Approximate values from a learned model for materials that may not exist (not calculations).

InP in No. 186, oxygen-for-phosphorus substitution, defect formation energy minimized over growth conditions by ML-r2SCAN+rVV10 with HSE06 band edges (remark: further charges may be stable) -> formation energy with Fermi level in mid gap 1.6 eV
ordered AlSb0.125As0.875 in No. 216, magnesium-for-aluminum substitution, defect formation energy minimized over growth conditions by ML-r2SCAN with HSE06 band edges (remark: further charges may be stable) -> formation energy with Fermi level in mid gap 0.8 eV
Ba2PrInSe5 in No. 166, indium antisite on the praseodymium site, defect formation energy minimized over growth conditions by ML-r2SCAN+rVV10 with HSE06 band edges (remark: further charges may be stable) -> formation energy with Fermi level in mid gap 0.5 eV
Be3WMo2N6 in No. 185, molybdenum antisite on the beryllium site, defect formation energy minimized over growth conditions by ML-r2SCAN with HSE06 band edges (remark: further charges may be stable) -> formation energy with Fermi level in mid gap 3.2 eV
BaSr2O3 in No. 164, cerium-for-barium substitution, defect formation energy minimized over growth conditions by ML-r2SCAN with HSE06 band edges (remark: further charges may be stable) -> formation energy with Fermi level in mid gap -2.0 eV
ordered In1.5Al0.5O3 in No. 148, fluorine at an interstitial site by an ML model of the study of a defect (r2SCAN, against HSE06's band edges) (remark: further charges may be stable) -> defect's formation energy in mid-gap, under the growth that favours it 2.8 eV
Cu2ZnGeS4 in No. 121, zinc antisite on the germanium site, defect formation energy minimized over growth conditions by ML-r2SCAN with HSE06 band edges (remark: further charges may be stable) -> formation energy with Fermi level in mid gap 1.2 eV
Cu2SiSe3 in No. 9, hydrogen at an interstitial site, defect formation energy minimized over growth conditions by ML-r2SCAN with HSE06 band edges (remark: further charges may be stable) -> formation energy with Fermi level in mid gap 1.4 eV
GaSF in No. 129, native fluorine interstitial, defect formation energy minimized over growth conditions by ML-r2SCAN with HSE06 band edges (remark: further charges may be stable) -> formation energy with Fermi level in mid gap 1.5 eV
dolomite-type MgSn(BO3)2, aluminum-for-magnesium substitution, defect formation energy minimized over growth conditions by ML-r2SCAN with HSE06 band edges (remark: further charges may be stable) -> formation energy with Fermi level in mid gap 0.0 eV
Ni16SnSi7O32 in No. 215, native oxygen interstitial, defect formation energy minimized over growth conditions by ML-r2SCAN with HSE06 band edges (remark: further charges may be stable) -> formation energy with Fermi level in mid gap 3.7 eV
Ba4BiInO8 in No. 65, oxygen monovacancy, defect formation energy minimized over growth conditions by ML-r2SCAN with HSE06 band edges (remark: further charges may be stable) -> formation energy with Fermi level in mid gap 0.6 eV
Cu3P4S3Br3 in No. 62, hydrogen at an interstitial site, defect formation energy minimized over growth conditions by ML-r2SCAN with HSE06 band edges (remark: further charges may be stable) -> formation energy with Fermi level in mid gap 1.5 eV
Ba2GeSe4 in No. 62, selenium antisite on the germanium site, defect formation energy minimized over growth conditions by ML-r2SCAN+rVV10 with HSE06 band edges (remark: further charges may be stable) -> formation energy with Fermi level in mid gap 1.4 eV
Lu4TiCd3O11 in I41/a, Nb on Cd's site, in the growth that favours it most by ML-r2SCAN with HSE06 band edges (remark: further charges may be stable) -> formation energy with Fermi level in mid gap -0.7 eV
ordered Cd0.75Hg0.25S in No. 215, fluorine-for-sulfur substitution, defect formation energy minimized over growth conditions by ML-r2SCAN with HSE06 band edges (remark: further charges may be stable) -> formation energy with Fermi level in mid gap 0.6 eV